Estimated by a model fitted to DFT

Task: estimate the estimated HSE06 hybrid DFT result for a substitutional Al impurity at the Hf site adjacent to a substitutional Sn impurity at the Hf site in polar orthorhombic HfO2 (Pca21, #29).
Answer: association energy (energy released on pairing) for Al_Hf⁰ + Sn_Hf⁰ -> (Al_Hf-Sn_Hf)⁰ 0.17 eV

Q: What does estimated HSE06 hybrid DFT give for a substitutional N impurity at the O site adjacent to vanadium in an interstitial position in alpha-quartz SiO2 (P3221, #154)?
A: The association energy (energy released on pairing) for N_O⁻¹ + vanadium_i⁺¹ -> (N_O-vanadium_i)⁰ is 2.09 eV.